Machine-learning estimates (not calculations).

Within ML-hybrid DFT (HSE06), the point defect $\mathrm{Gd_{Zn}}$ in Ca21 Nb2 O39 Sc8 Zn1 (space group P-1) (remark: further charges may be stable; 4f levels left out) is found to have a (+1/0) defect level above the top of the valence band of 4.38 eV.